Surrogate-model predictions

Q: What does ML-estimated r²SCAN+rVV10 give for PbTi3O7(001) deposited on Ag2BaS2(0001)?
A: The work per unit area to separate the interface into two free surfaces is 0.67 J m⁻².

Q: What does ML-estimated r²SCAN+rVV10 give for K2Se(111) deposited on MgI2(0001)?
A: The work per unit area to separate the interface into two free surfaces is 0.16 J m⁻².

Task: estimate the ML-estimated r²SCAN+rVV10 result for Sr2SnS4(100) deposited on ZnO2H2(001).
Answer: work per unit area to separate the interface into two free surfaces 0.72 J m⁻²

Q: What does ML-estimated r²SCAN+rVV10 give for K2Se3(100) deposited on ZrSe3(001)?
A: The work per unit area to separate the interface into two free surfaces is 0.25 J m⁻².

Task: estimate the ML-estimated r²SCAN+rVV10 result for Be(0001) deposited on Mg2Ge(111) (remark: this method failed a lab check: work of separation).
Answer: work per unit area to separate the interface into two free surfaces 1.14 J m⁻²

Q: What does ML-estimated r²SCAN+rVV10 give for HoTe(100) deposited on PtSb(10-11)?
A: The work per unit area to separate the interface into two free surfaces is 1.76 J m⁻².

Q: What does ML-estimated r²SCAN+rVV10 give for CoSi2(110) deposited on Nb5B6(010)?
A: The work per unit area to separate the interface into two free surfaces is 4.28 J m⁻².

Q: What does ML-estimated r²SCAN+rVV10 give for PrMg2(100) deposited on HfPdSn(110) (remark: this method failed a lab check: work of separation)?
A: The work per unit area to separate the interface into two free surfaces is 2.43 J m⁻².